crystal & space group & case & method & remark & trap depth E_c − E_t (0/−) [eV] \\
\hline
Cd4Te3S & Pmm2 & antisite Te on the Cd sublattice (Te_Cd) & ML-r²SCAN+rVV10 with HSE06 band edges & further charges may be stable & 0.17 \\
ScInO3 & R-3 & N atom occupying an O lattice site (N_O) & ML-r²SCAN with HSE06 band edges & further charges may be stable & 2.50 \\